Estimates, from a fitted model

Columns: ML-estimated volume per atom [Å³]; ML-estimated isotropic shear modulus [gigapascals]
CaScSn4N7, 13.07 90
BaRhSe3, 24.5 21
KNa2HO2 (Pnnm), 14.02 18
Zn0.04Pb0.96O, 19.32 17
Cs5Na3Yb2Se7, 34.5 10
AlZnH4O2F5, 9.38 27
YZn0.08Mn3.92Cu3O12, 9.56 100
K2MnSi2Se6 (I4/mcm), 28.0 11